These calculated values have been blurred a little, so none is exact

{"compound": "wurtzite GaN", "system": "Cd on Ga's site next to Cd on Ga's site", "method": "approximate HSE06", "charge-conserving binding energy for Cd_Ga(-1) + Cd_Ga(0) → Cd_Ga–Cd_Ga(-1) [eV]": 0.35}
{"compound": "cubic Y2O3", "system": "interstitial H next to interstitial O", "method": "approximate HSE06", "+2/+1 level relative to the VBM [eV]": 0.53}
{"compound": "monoclinic HfO2", "system": "Mg on Hf's site next to Sn on Hf's site", "method": "approximate HSE06", "remark": "the host may rearrange around Mg_Hf–Sn_Hf(+2); the host may rearrange around Mg_Hf–Sn_Hf(+1); a lower state of Mg_Hf–Sn_Hf(+1) may be missing", "+2/+1 thermodynamic level (from VBM) [eV]": 0.05}
{"compound": "α-Al2O3", "system": "Y on Al's site next to interstitial H", "method": "approximate HSE06", "energy released by the reaction Y_Al(0) + H_i(-1) → Y_Al–H_i(-1) [eV]": 1.01}
{"compound": "bixbyite In2O3", "system": "Sn in place of one In atom next to an extra, interstitial F atom", "method": "approximate HSE06", "remark": "F_i can rearrange into a lower defect", "binding energy for E_F pinned at mid-gap [eV]": 0.9}
{"compound": "zinc-blende GaAs", "space_group": "F-43m", "system": "Zn on Ga's site next to a vacancy of As", "method": "approximate HSE06", "remark": "the host may rearrange around Zn_Ga–v_As(-2); v_As can rearrange into a lower defect", "binding energy (positive if they attract) (Zn_Ga(-1) + v_As(-1) → Zn_Ga–v_As(-2)) [eV]": -0.2}
{"compound": "monoclinic ZrO2", "system": "Y at a site normally held by Zr as a nearest neighbour of Ti occupying one Zr site", "method": "approximate HSE06", "fixed-charge binding energy for Ti_Zr(0) + Y_Zr(0) → Ti_Zr–Y_Zr(0) [eV]": 0.17}
{"compound": "SiC", "space_group": "P63mc", "system": "Mn_int in the +2 charge state, 4H, unpaired electrons: 5", "method": "approximate r2SCAN", "migration enthalpy (within the (0 0 1) plane) [eV]": 2.41}
{"compound": "hexagonal La2O3", "space_group": "P-3m1", "system": "N on O's site next to Y on La's site", "method": "approximate HSE06", "remark": "the host may rearrange around N_O–Y_La(+2)", "transition level above valence band (+2/0) [eV]": 2.35}
{"compound": "BN", "system": "0 state of Ni(i), zinc-blende", "method": "approximate r2SCAN", "activation energy for migration (in all three dimensions) [eV]": 1.8}
{"compound": "diamond cubic Si", "space_group": "Fd-3m", "system": "B on Si's site next to S on Si's site", "method": "approximate HSE06", "fixed-charge binding energy for B_Si(-1) + S_Si(+1) → B_Si–S_Si(0) [eV]": 0.26}